# A fitted model's guesses for real and hypothetical materials

With an ML model of a dielectric-dependent hybrid + spin-orbit coupling, we obtain for β-Al0.75In0.25GaO3/β-Al1.25Ga0.75O3 on β-Al0.75Ga1.25O3(001) (remark: this method failed a lab check) a valence band lineup (first layer measured from the second layer) of 0.22 eV. With an ML model of a dielectric-dependent hybrid + spin-orbit coupling, we obtain for the BaHf<sub>x</sub>Ge<sub>1−x</sub>O<sub>3</sub> (x = 0.5)/Ba<sub>0.5</sub>Pb<sub>0.5</sub>Sn<sub>0.5</sub>Ti<sub>0.5</sub>O<sub>3</sub> interface, strained to PbHf<sub>0.25</sub>Sn<sub>0.75</sub>O<sub>3</sub> (001) (remark: this method failed a lab check) a valence band lineup (first layer measured from the second layer) of -0.59 eV. With an ML model of a dielectric-dependent hybrid + spin-orbit coupling, we obtain for the Ba<sub>x</sub>Pb<sub>1−x</sub>SnO<sub>3</sub> (x = 0.5)/LaInO<sub>3</sub> interface, strained to KTaO<sub>3</sub> (001) (remark: this method failed a lab check) a valence band lineup (first layer measured from the second layer) of -0.04 eV. Calculations on the NaTaO<sub>3</sub>/LaScO<sub>3</sub> interface, strained to Ba<sub>0.5</sub>Pb<sub>0.5</sub>Zr<sub>0.5</sub>Ge<sub>0.5</sub>O<sub>3</sub> (001) with an ML model of a dielectric-dependent hybrid + spin-orbit coupling (remark: this method failed a lab check) yield a valence band lineup (first layer measured from the second layer) of -0.01 eV. Calculations on the β-(In<sub>x</sub>Ga<sub>1−x</sub>)<sub>2</sub>O<sub>3</sub> (x = 0.25)/β-Al<sub>0.25</sub>In<sub>0.5</sub>Ga<sub>1.25</sub>O<sub>3</sub> interface, strained to β-Al<sub>1.25</sub>Ga<sub>0.75</sub>O<sub>3</sub> (010) with an ML model of a dielectric-dependent hybrid + spin-orbit coupling (remark: this method failed a lab check) yield a valence band lineup (first layer measured from the second layer) of -0.10 eV. With an ML model of a dielectric-dependent hybrid + spin-orbit coupling, we obtain for the Y<sub>x</sub>Bi<sub>1−x</sub>ScO<sub>3</sub> (x = 0.5)/KNbO<sub>3</sub> interface, strained to LaInO<sub>3</sub> (001) (remark: this method failed a lab check) a valence band lineup (first layer measured from the second layer) of 0.40 eV. With an ML model of a dielectric-dependent hybrid + spin-orbit coupling, we obtain for the YInO<sub>3</sub>/Sr<sub>x</sub>Ca<sub>1−x</sub>ZrO<sub>3</sub> (x = 0.5) interface, strained to AgSbO<sub>3</sub> (001) (remark: this method failed a lab check) a valence band lineup (first layer measured from the second layer) of 0.70 eV. With an ML model of a dielectric-dependent hybrid + spin-orbit coupling, we obtain for the Sr<sub>x</sub>Pb<sub>1−x</sub>TiO<sub>3</sub> (x = 0.5)/LaAl<sub>x</sub>Lu<sub>1−x</sub>O<sub>3</sub> (x = 0.5) interface, strained to SrSnO<sub>3</sub> (001) (remark: this method failed a lab check) a valence band lineup (first layer measured from the second layer) of 0.78 eV. With an ML model of a dielectric-dependent hybrid + spin-orbit coupling, we obtain for the LaAl<sub>x</sub>Lu<sub>1−x</sub>O<sub>3</sub> (x = 0.25)/K<sub>x</sub>Na<sub>1−x</sub>TaO<sub>3</sub> (x = 0.5) interface, strained to LSAT (001) (remark: this method failed a lab check) a valence band lineup (first layer measured from the second layer) of 0.76 eV. Calculations on Ca0.5Pb0.5SnO3/Sr0.5Pb0.5HfO3 on AgTa0.25Nb0.75O3(001) with an ML model of a dielectric-dependent hybrid + spin-orbit coupling (remark: this method failed a lab check) yield a valence band lineup (first layer measured from the second layer) of -0.13 eV. Calculations on the β-Al<sub>0.25</sub>In<sub>0.5</sub>Ga<sub>1.25</sub>O<sub>3</sub>/β-AlGaO<sub>3</sub> interface, strained to β-Al<sub>1.25</sub>Ga<sub>0.75</sub>O<sub>3</sub> (001) with an ML model of a dielectric-dependent hybrid + spin-orbit coupling (remark: this method failed a lab check) yield a valence band lineup (first layer measured from the second layer) of 0.42 eV. With an ML model of a dielectric-dependent hybrid + spin-orbit coupling, we obtain for β-Al0.75Ga1.25O3/β-In0.25Ga1.75O3 on β-Al0.5In0.25Ga1.25O3(010) (remark: this method failed a lab check) a valence band lineup (first layer measured from the second layer) of 0.06 eV. With an ML model of a dielectric-dependent hybrid + spin-orbit coupling, we obtain for β-Al0.75Ga1.25O3/β-Al0.5In0.25Ga1.25O3 on β-Al2O3(−201) (remark: this method failed a lab check) a valence band lineup (first layer measured from the second layer) of -0.35 eV. Calculations on the KTa<sub>x</sub>Sb<sub>1−x</sub>O<sub>3</sub> (x = 0.5)/KTaO<sub>3</sub> interface, strained to LaScO<sub>3</sub> (001) with an ML model of a dielectric-dependent hybrid + spin-orbit coupling (remark: this method failed a lab check) yield a valence band lineup (first layer measured from the second layer) of -0.28 eV. Calculations on β-Al0.5Ga1.5O3/β-Al0.75In0.5Ga0.75O3 on β-Al0.5In0.25Ga1.25O3(−201) with an ML model of a dielectric-dependent hybrid + spin-orbit coupling (remark: this method failed a lab check) yield a valence band lineup (first layer measured from the second layer) of -0.27 eV. Calculations on the PbSnO<sub>3</sub>/K<sub>x</sub>Ag<sub>1−x</sub>NbO<sub>3</sub> (x = 0.5) interface, strained to K<sub>0.5</sub>Ag<sub>0.5</sub>Ta<sub>0.25</sub>Sb<sub>0.75</sub>O<sub>3</sub> (001) with an ML model of a dielectric-dependent hybrid + spin-orbit coupling (remark: this method failed a lab check) yield a valence band lineup (first layer measured from the second layer) of 0.16 eV. With an ML model of a dielectric-dependent hybrid + spin-orbit coupling, we obtain for the β-Al<sub>0.25</sub>In<sub>0.25</sub>Ga<sub>1.5</sub>O<sub>3</sub>/β-Al<sub>1.25</sub>In<sub>0.5</sub>Ga<sub>0.25</sub>O<sub>3</sub> interface, strained to β-Al<sub>1.5</sub>In<sub>0.5</sub>O<sub>3</sub> (010) (remark: this method failed a lab check) a valence band lineup (first layer measured from the second layer) of 0.17 eV. Calculations on the KTa<sub>x</sub>Nb<sub>1−x</sub>O<sub>3</sub> (x = 0.25)/KNbO<sub>3</sub> interface, strained to Sr<sub>0.5</sub>Pb<sub>0.5</sub>Zr<sub>0.5</sub>Ti<sub>0.5</sub>O<sub>3</sub> (001) with an ML model of a dielectric-dependent hybrid + spin-orbit coupling (remark: this method failed a lab check) yield a valence band lineup (first layer measured from the second layer) of -0.04 eV. Calculations on LaAl0.5Lu0.5O3/Ba0.5Sr0.5HfO3 on Sr0.5Pb0.5HfO3(001) with an ML model of a dielectric-dependent hybrid + spin-orbit coupling (remark: this method failed a lab check) yield a valence band lineup (first layer measured from the second layer) of 0.70 eV. With an ML model of a dielectric-dependent hybrid + spin-orbit coupling, we obtain for the LaInO<sub>3</sub>/BaZrO<sub>3</sub> interface, strained to BaTiO<sub>3</sub> (001) (remark: this method failed a lab check) a valence band lineup (first layer measured from the second layer) of 0.56 eV. With an ML model of a dielectric-dependent hybrid + spin-orbit coupling, we obtain for the BiInO<sub>3</sub>/NaSbO<sub>3</sub> interface, strained to PbTiO<sub>3</sub> (001) (remark: this method failed a lab check) a valence band lineup (first layer measured from the second layer) of 1.48 eV. Calculations on the β-(Al<sub>x</sub>Ga<sub>1−x</sub>)<sub>2</sub>O<sub>3</sub> (x = 0.75)/β-(Al<sub>x</sub>Ga<sub>1−x</sub>)<sub>2</sub>O<sub>3</sub> (x = 0.625) interface, strained to β-Ga<sub>2</sub>O<sub>3</sub> (−201) with an ML model of a dielectric-dependent hybrid + spin-orbit coupling (remark: this method failed a lab check) yield a valence band lineup (first layer measured from the second layer) of -0.09 eV. With an ML model of a dielectric-dependent hybrid + spin-orbit coupling, we obtain for Ba0.5Pb0.5SnO3/Ba0.5Sr0.5HfO3 on Ba0.5Sr0.5HfO3(001) (remark: this method failed a lab check) a valence band lineup (first layer measured from the second layer) of 0.35 eV. With an ML model of a dielectric-dependent hybrid + spin-orbit coupling, we obtain for β-Al1.5Ga0.5O3/β-Al0.75In0.5Ga0.75O3 on β-Al1.5In0.5O3(001) (remark: this method failed a lab check) a valence band lineup (first layer measured from the second layer) of -0.42 eV.